Please note that all values here are machine-learned estimates of the indicated method's results, not actual calculations or measurements. Some random noise has been added.

Our ML-r2SCAN+rVV10 estimate of the impurity-modified work of separation for Rh(111) in contact with corundum-type In2O3(0001) across an interface containing 7.6 atoms of Cr per square nanometre (remark: this method failed a lab check: a work of adhesion's change between two substrates) is 3.7 J/m2.
Method: ML-r2SCAN; property: relaxed interfacial work of separation; structure: Y(0001)/MoB(112) (α-MoB structure) with a sheet density of 2.6e14 N atoms per cm² between film and substrate (remark: not checked against measurements); value: 2.5 J/m2.
The ML-r2SCAN functional places the film-substrate work of separation (including relaxation, with the impurity remaining on the surface where it is more stable) for the Ba(110)/Ni2Si(100) (Co2Si structure) junction incorporating Cl impurities at 7.7e14 cm⁻² (remark: not checked against measurements) at 1.5 J/m².
Evaluating the relaxed work of separation (impurity left on the energetically preferred surface) for Cu(111) deposited over 3.2e14 N atoms per square centimetre on TiN(110) (rock salt structure) (remark: not checked against measurements) with ML-r2SCAN gives about 1.9 J/m2.
Within the ML-r2SCAN+rVV10 approximation, the impurity-modified work of separation for Au(111) on Pt-ended delafossite-type PtCoO2(0001) with F impurities at 4.2e14 cm⁻² trapped beneath the film (remark: this method has passed no lab check, and failed one on pairs that react) takes the value 2.1 J/m².
For Pd(111)/rutile-type TiO2(101) with a sheet density of 4.0e14 N atoms per cm² between film and substrate (remark: not checked against measurements), the separation energy per unit area (after relaxation, impurity kept on the side that minimizes the energy) at the ML-r2SCAN level of theory is 0.22 J/m².
The ML-r2SCAN+rVV10 result for the work of separation after relaxation of an overlayer of Fe(110) on TiN(001) (rock salt structure) with 11.2 atoms/nm² of O at the buried interface (remark: this method has passed no lab check, and failed one on pairs that react) is 2.00 J/m².
For rock salt-type VC(001) coated with NiAl(110), with Ti impurities at 6.5e14 cm⁻² at the boundary (remark: not checked against measurements), the ML-r2SCAN interfacial work of separation (both surfaces relaxed, impurity retained by the one that binds it more strongly) is 2.7 J/m2.
As for an interface holding Al at 0.90 monolayer coverage between Li(110) and Nb-ended aluminium diboride-type NbB2(0001) (remark: not checked against measurements), the interfacial work of separation (both surfaces relaxed, impurity retained by the one that binds it more strongly) with ML-r2SCAN comes out at 1.9 J/m².
In the ML-r2SCAN+rVV10 description of Pb(111)/B-ended aluminium diboride-type VB2(0001) with N at a dose of 1.4e15 cm^-2 between film and substrate (remark: this method has passed no lab check, and failed one on pairs that react), the impurity-modified work of separation is 0.5 J/m².
Applied to the Zn(0001)/C-ended tungsten carbide-type WC(0001) boundary decorated with F at 2/3 monolayer coverage (remark: not checked against measurements), ML-r2SCAN gives the relaxed work of separation (impurity left on the energetically preferred surface) as 1.7 J/m².
The relaxed work of separation (impurity left on the energetically preferred surface) for Ta(110) on N-ended Ta2N(-12-11) (ε-Fe2N structure) with S at a dose of 2.9e14 cm^-2 between them (remark: this method has passed no lab check, and failed one on pairs that react), according to ML-r2SCAN+rVV10, is about 3.0 J/m².
Method: ML-r2SCAN+rVV10; property: separation energy per unit area (after relaxation, impurity kept on the side that minimizes the energy); structure: the Sn(100)-on-CuAl2-type Mo2B(101) interface carrying 5.8e14 atoms/cm² of Mn (remark: this method has passed no lab check, and failed one on pairs that react); value: 3.36 J/m².
